In place of calculations or measurements, all entries below give a machine-learned model's estimate of what the named method would yield. Some random noise has been added.

Result for B on Ge's site next to Sb on Ge's site in zinc-blende SiGe (F-43m, an ordered alloy), surrogate HSE06 level, pair binding energy for neutral pair from neutral constituents (positive = bound): 1.7 eV.
Our surrogate r2SCAN+rVV10 estimate of the work of separation (relaxed separated slabs minus the joined interface, per unit area, with the impurity on its preferred side) for the Sb(0001)/NiSi(111) (MnP type) junction incorporating 0.57 ML of titanium (remark: this method has passed no lab check, and failed one on pairs that react) is 1.9 J/m2.
For an extra ruthenium atom between lattice sites added to the dopant-decorated vacancy Ga4V in diamond-cubic Ge (Fd-3m) (remark: all defects neutral), the incremental interstitial binding energy at the surrogate HSE06 level of theory is 2.72 eV.
The surrogate r²SCAN result for the segregation energy (minimum dopant energy over interface sites minus its energy within the semiconductor) of the Ti_i defect at the interface that Ge(100) forms with PtGe2 (remark: an idealized interface) is -2.9 eV.
For a system consisting of a single titanium atom replacing W and the Se monovacancy on neighbouring sites in monolayer WSe2, the surrogate HSE06 pair binding strength (energy by which the neutral pair lies below its separate neutral constituents) is 0.58 eV.
The value we adopt for the surrogate r²SCAN segregation energy per atom (most stable interface position minus a position inside the semiconductor) of an extra chromium atom between lattice sites at the plane of contact between Al and Si(110) (remark: an idealized interface) is about -1.2 eV.
Evaluating the work of separation after relaxation for In(101) bonded to V-terminated VB2(0001) (aluminium diboride type) with 1.14 ML of fluorine in between (remark: not checked against measurements) with surrogate r²SCAN gives 0.19 J/m2.
The surrogate HSE06 data give the attachment energy (one extra neutral interstitial joining a neutral cluster, positive if bound) for a single zirconium interstitial trapped by a vacancy with three Te on neighbouring lattice sites in diamond-cubic Ge (Fd$\bar{3}$m) as 1.8 eV.
What does surrogate HSE06 give for the pair binding energy (neutral defects, energy released on pairing) of Si on N's site next to interstitial vanadium in BN (F-43m)? about 4.9 eV.
Our surrogate r²SCAN estimate of the minimum segregation energy (interface minus semiconductor interior, at the most favourable site) for the selenium-on-Si substitution in the interfacial region of Cu/Si(110) (remark: an idealized interface) is about -1.8 eV.
Entry for the Li_i defect located at the Si(110)/LaGa2 boundary (remark: an idealized interface): surrogate r²SCAN minimum segregation energy (interface minus semiconductor interior, at the most favourable site) = -0.75 eV.
We consider an interface between a-Sn0.6Zn0.4O1.6 and Si(100) containing the gold interstitial (remark: an idealized interface; a learned potential made the glass), for which the surrogate r²SCAN segregation energy (best interface site versus semiconductor bulk, negative values favour pile-up) is -1.58 eV.
Evaluating the binding energy (positive if they attract) (between neutral defects) for interstitial Al next to interstitial O in diamond-cubic Ge (Fd-3m) with surrogate HSE06 gives 1.47 eV.
Next is the Ru (hcp)/Ge(111) interface with the Ni_i defect (remark: an idealized interface), where surrogate r²SCAN puts the dopant segregation energy at about -1.0 eV.
[surrogate HSE06] The binding energy (positive if they attract) (between neutral defects) for V_Al-Fe_Al in theta-Al2O3 is 2.2 eV.
Density functional theory with surrogate HSE06 puts the Eb for neutral defects (energy released on pairing) for Cd on Sn's site next to interstitial Zr in alpha-SnO (P4/nmm) at about 1.5 eV.
For the relaxed work of separation (cost per unit area of detaching the film, with the impurity on the more favourable face) for the Bi(0001)/W-terminated WC(0001) (tungsten carbide type) boundary decorated with carbon at 5.1 atoms per nm² (remark: this method has passed no lab check, and failed one on pairs that react), the surrogate r2SCAN+rVV10 value is 1.2 J/m2.
In the case of the Sb–B complex (Sb_W–B_W) in tungstenite (tungsten disulfide) (P6_3/mmc), the binding energy (positive if they attract) (between neutral defects) from surrogate HSE06 is about 1.5 eV.
